# A fitted model's guesses for materials that may not exist (not first-principles results)

| formula | space group | theory | direct absorption at 589 nm [per μm] |
|---|---|---|---|
| Cl1 I2 Ti1 | Amm2, No. 38 | ML-r²SCAN+U+rVV10 shifted to the HSE06 gap | 0 |
| rubidium praseodymium sulfide (RbPrS2) | R-3m, No. 166 | ML-r²SCAN+rVV10 shifted to the HSE06 gap | 0 |
| ZnCa3F8 | C222 | ML-r²SCAN+U shifted to the HSE06 gap | 0 |
| potassium gallium sulfide (KGa3S5) | P2_1/c, No. 14 | ML-r²SCAN+rVV10 shifted to the HSE06 gap | 0 |
| barium ruthenium chloride (BaRuCl6) | P-62m, No. 189 | ML-r²SCAN+rVV10 shifted to the HSE06 gap | 1 |
| Rb2Ag2ZrS4 | C2/m | ML-r²SCAN shifted to the HSE06 gap | 3 |
| B3 Cs1 F12 Pb1 | Cm, No. 8 | ML-r²SCAN shifted to the HSE06 gap | 0 |
| magnesium cadmium silver sulfide (Mg3Cd3Ag4S8) | C222_1, No. 20 | ML-r²SCAN+rVV10 shifted to the HSE06 gap | 0 |
| magnesium niobium vanadium oxide (MgNb2V2O8) | P2_12_12, No. 18 | ML-r²SCAN+U shifted to the HSE06 gap | 3 |
| Rb2IBrF8 | P-1 | ML-r²SCAN shifted to the HSE06 gap | 0 |
| ScAlP2 | Pnma | ML-r²SCAN+rVV10 shifted to the HSE06 gap | 5 |
| rubidium molybdenum sulfide (Rb2MoS4) | Pnma, No. 62 | ML-r²SCAN+rVV10 shifted to the HSE06 gap | 0 |
| B6 O14 Pb3 | P1, No. 1 | ML-r²SCAN shifted to the HSE06 gap | 0 |
| Hg5Ca3Te8 | R-3m | ML-r²SCAN+rVV10 shifted to the HSE06 gap | 11 |
| Ca1 O8 P2 Pb1 | C2/c, No. 15 | ML-r²SCAN shifted to the HSE06 gap | 0 |
| Ca2AlBi2NO9 | P21/c | ML-r²SCAN shifted to the HSE06 gap | 0 |
| Na6P4O10·4H2O | P-1, No. 2 | ML-r²SCAN shifted to the HSE06 gap | 0 |
| cesium thallium magnesium bromide (CsTl2MgBr5) | Immm, No. 71 | ML-r²SCAN+rVV10 shifted to the HSE06 gap | 0 |
| lead oxide (Pb2O3) | P2_1/c, No. 14 | ML-r²SCAN shifted to the HSE06 gap | 0 |
| RbK(BrO3)2 | P21/c | ML-r²SCAN shifted to the HSE06 gap | 0 |
| H4 La2 Se1 | R-3m, No. 166 | ML-r²SCAN shifted to the HSE06 gap | 0 |
| Ga8 S8 Si1 Sn1 | Pa-3, No. 205 | ML-r²SCAN shifted to the HSE06 gap + spin-orbit coupling | 0 |
| F8 N3 Y3 | Pbcn, No. 60 | ML-r²SCAN+rVV10 shifted to the HSE06 gap | 0 |
| SbSAt | P3m1 | ML-r²SCAN shifted to the HSE06 gap + spin-orbit coupling | 32 |